Estimates from a network trained on simulations for real and hypothetical materials

| Compound | Symmetry | System | Functional | Remark | Result |
|---|---|---|---|---|---|
| (112) tetragonal intermetallic Nb5AgSn2 surface | No. 140 | - | ML-r2SCAN | - | surface energy 1.8 J/m² |
| CaAs2O6 | P-31m | temperature: 300 | ML-r2SCAN | - | mean lattice thermal conductivity with one isotope of each element at 300 K by the Boltzmann equation in r2SCAN 18 W/(m K) |
| AgNbO3/LaGaO3 interface, pseudomorphic on K0.5Ag0.5NbO3(001) | - | - | an ML model of a dielectric-dependent hybrid + spin-orbit coupling | this method failed a lab check | hole barrier from the first layer into the second 0.8 eV |
| orthorhombic intermetallic Ho2In3Pb3 | No. 47 | - | ML-r2SCAN | - | shear modulus 19 GPa |
| orthorhombic intermetallic Rb3LiFe12Co16 | No. 47 | - | ML-r2SCAN | - | estimated band gap 0.0 eV |
| Cd6Ga3As2WN3O14 | P1 | - | ML-r2SCAN | - | electronic permittivity by r2SCAN 4.4 |
| (211) cubic intermetallic RbHg3 surface | No. 225 | - | ML-r²SCAN+rVV10 | - | work function 2.9 eV |
| V(110) on SrMoO4(112) (scheelite structure) | - | - | ML-r²SCAN+rVV10 with HSE06 band edges | - | electron barrier 0.7 eV |
| zinc-blende BeTe (111)B covered by rhombohedral AlF3 (01-12), coincidence cell 2 | - | - | ML-r²SCAN+rVV10 | this method failed a lab check | work of separation 0.7 J/m² |
| rhombohedral Na2Ca(CO3)2 | No. 166 | - | ML-r2SCAN | without LO-TO splitting | highest zone-center phonon 1454 cm⁻¹ |
| triclinic AgFeV2O7 (silver iron vanadium oxide) | No. 2 | (010) face, from the bulk band edges | ML-r²SCAN+U | - | ionization energy 6.7 eV |
| 1L-WS2/Ti3C2Cl2 | - | - | ML-r²SCAN+rVV10 with HSE06 band edges | this method failed a lab check | electron barrier 0.8 eV |
| rhombohedral LaSbTe3 | No. 160 | - | ML-HSE06 | - | electronic permittivity 16 |
| triclinic Rb5K4Pt2C4I5 | No. 1 | - | ML-HSE06 | - | estimated band gap 1.9 eV |
| 2L-HfNb5 | - | - | ML-r²SCAN+rVV10 | this method failed a lab check | work of separation 0.41 J/m² |
| GaN/a-Lu0.9B0.1O1.5 interface | - | - | ML-r²SCAN with hybrid band edges | a learned potential made the glass; this method failed a lab check | electron barrier 1.6 eV |